Surrogate-model predictions for real and hypothetical materials.

With ML-r2SCAN, we obtain for ScHf₅Pd₆ (Immm, orthorhombic) an interband contribution to ε2 at 1.5 eV of 13.7. Calculations on Y₄Pd₃Mg (Pmm2, orthorhombic) with ML-r2SCAN yield an elastic stiffness constant C33 of 104 GPa. With ML-r2SCAN, we obtain for ScPt₂GaAl (P4/nmm, tetragonal) a width of the energy range where the principal components of Re ε differ in sign of 0.000 eV. With ML-r2SCAN, we obtain for TaNb₂TiN (P4/mmm, tetragonal) a ρλ of 10.5 ×10⁻¹⁶ Ω m².